crystal & space group & case & theory & remark & result \\
\hline
cubic Mg$_2$RuSn & F$\bar{4}$3m & - & ML-DFT-r2SCAN & - & intrinsic resistivity at 300 K 24.5 μΩ-cm \\
zirconium aluminum oxide glass (Al/(Zr+Al) = 0.03) & - & - & ML-r²SCAN with HSE06's shift & a learned potential made the glass; this method failed a lab check & estimated Tauc bandgap E$_g$ 5.06 eV \\
amorphous Ge58Sb7Se15Te20 & - & - & ML-r²SCAN+rVV10 & a learned potential made the glass & mass density ρ$_m$ 5.30 g/cc \\
Pu3TaSe4Br4 & P-1 & - & ML-DFT-HSE06 & - & estimated band-gap energy 0.88 eV \\
NbRh$_3$(111) [Pm$\bar{3}$m]/SrTa$_4$O$_{11}$(10$\bar{1}$2) [P6$_3$22] & - & - & ML-r²SCAN+rVV10 & this method failed a lab check & work of separation 1.91 J m-2 \\
junction between LaGa$_{0.75}$Sc$_{0.25}$O$_3$ and LaScO$_3$ grown on Ba$_{0.5}$Sr$_{0.5}$TiO$_3$(001) & - & - & an ML model of a dielectric-dependent hybrid + spin-orbit coupling & this method failed a lab check & conduction band offset E$_c$(LaScO$_3$) − E$_c$(LaGa$_{0.75}$Sc$_{0.25}$O$_3$) -0.15 eV \\
bilayer In$_2$Si$_2$O$_5$(OH)$_4$ & - & - & ML-r²SCAN+rVV10 & this method failed a lab check & work of separation 0.426 J m-2 \\
monoclinic BaO$_8$SSrW & P2$_1$ & - & ML-DFT-r2SCAN & without LO-TO splitting & highest phonon wavenumber at q = 0 (without LO–TO splitting) 1099 cm⁻¹ \\
Cd2Sb2O7 & C2/m & - & ML-r²SCAN+rVV10, averaged at 300 K & - & average hole effective mass 2.20 m₀ \\
(010) orthorhombic N$_4$O$_4$Si$_5$ surface & Pca2$_1$ & from the bulk band edges & ML-DFT-r2SCAN & - & ionisation energy 7.67 eV \\
tetragonal As$_5$Ca$_8$La$_{12}$Te$_{35}$ & P$\bar{4}$m2 & - & ML-r²SCAN+rVV10 & - & plasma frequency 4.12 eV \\
Ba(110)/NbC(110) (rock salt type) & - & - & ML-r²SCAN+rVV10 & this method failed a lab check & work of separation 2.45 J m-2 \\
Zr$_3$Ir/Si(111) metal-semiconductor junction & - & - & ML-DFT-r2SCAN & - & interface energy per unit area -0.49 J m-2 \\
SiGe(110) [F$\bar{4}$3m]/RuP$_2$(010) [Pnnm] heterojunction, coincidence cell 2 & - & - & ML-r²SCAN+rVV10 with HSE06 band edges & - & valence band offset E$_v$(SiGe) − E$_v$(RuP$_2$) 0.94 eV \\
rhombohedral Ho$_6$IrO$_{12}$ & R$\bar{3}$ & - & ML-r²SCAN+rVV10 & - & ΔE$_f$ -3.34 eV/atom \\
amorphous Ca51La49 at 1.993 g/cm³ & - & - & ML-r²SCAN+rVV10 & a learned potential made the glass & formation energy E$_f$ 0.15 eV/atom \\